Approximate values from a learned model for materials that may not exist.

Task: estimate the ML-r2SCAN+rVV10 result for CoAl(110) on Li3PO4(010) (lithiophosphate structure) (remark: this method failed a lab check).
Answer: work of separation 0.54 J/m²

Task: estimate the ML-r2SCAN+rVV10 result for an In (101) coating on W-terminated tungsten carbide-type WC (0001) (remark: this method failed a lab check).
Answer: work of separation 2.86 J/m²

Task: estimate the ML-r2SCAN+rVV10 result for a Tl (0001) coating on TiO2-terminated cubic perovskite-type BaTiO3 (001) (remark: this method failed a lab check).
Answer: work of separation 0.73 J/m²

Q: What does ML-r2SCAN+rVV10 give for Ir(001) on Si2N2O(110) (sinoite structure) (remark: this method failed a lab check)?
A: The work of separation is 2.47 J/m².

Task: estimate the ML-r2SCAN+rVV10 result for a Fe (110) coating on bismite-type Bi2O3 (−101) (remark: this method failed a lab check).
Answer: work of separation 1.54 J/m²

Task: estimate the ML-r2SCAN+rVV10 result for an Ir (001) coating on anti-CdI2-type Nb2C (01−12) (remark: this method failed a lab check).
Answer: work of separation 5.04 J/m²

Q: What does ML-r2SCAN+rVV10 give for an Au (111) coating on V-terminated aluminium diboride-type VB2 (0001) (remark: this method failed a lab check)?
A: The work of separation is 4.10 J/m².

Task: estimate the ML-r2SCAN+rVV10 result for a Cr (110) coating on rhenium trioxide-type ReO3 (110) (remark: this method failed a lab check).
Answer: work of separation 3.03 J/m²

Task: estimate the ML-r2SCAN+rVV10 result for a CuPd (110) coating on CuAl2-type Ni2B (112) (remark: this method failed a lab check).
Answer: work of separation 3.76 J/m²

Task: estimate the ML-r2SCAN+rVV10 result for In(101) on LaPO4(001) (monazite structure) (remark: this method failed a lab check).
Answer: work of separation 0.45 J/m²

Q: What does ML-r2SCAN+rVV10 give for a Nb (110) coating on orthorhombic perovskite-type YAlO3 (010) (remark: this method failed a lab check)?
A: The work of separation is 2.67 J/m².

Task: estimate the ML-r2SCAN+rVV10 result for Rh(001) on Mg-ended KMgF3(001) (cubic perovskite structure) (remark: this method failed a lab check).
Answer: work of separation 0.66 J/m²